# Surrogate-model predictions (not calculations)

We ran ML-DFT (r2SCAN) on amorphous Sb19As19Ge62 (remark: a learned potential made the glass) and found that its εs is 26.6.

We ran ML-r²SCAN+rVV10 on a-Al17.1B13Si10.6O45.7N13.7 (remark: a learned potential made the glass) and found that its formation energy relative to the pure elements is -2.45 eV/atom.

When SrAu2In2 [P4/nmm] is calculated with ML-DFT (r2SCAN), the heat of formation is -0.62 eV/atom.

When Mg2Pt4As2Si [I-4m2] is calculated with ML-DFT (r2SCAN), the free-carrier plasma frequency is 3.41 eV.

We ran ML-DFT (r2SCAN) on AgMoO3F [P-1] (remark: without LO-TO splitting) and found that its highest phonon wavenumber at q = 0 (without LO–TO splitting) is 956 cm-1.

When a Ti3Se4(10-10) contact on MoO3(100) is calculated with ML-r²SCAN+rVV10 with HSE06 band edges (remark: this method failed a lab check), the barrier height ΦBn is 0.27 eV.

We ran ML-r²SCAN with HSE06 band edges on a Ta5Sb4/ZnO(000-1) stack (remark: this method failed a lab check) and found that its barrier height ΦBn is 0.26 eV.

We ran ML-r²SCAN+rVV10 on KTlSr2Cl6 [R3] and found that its mh is 7.2 m_e.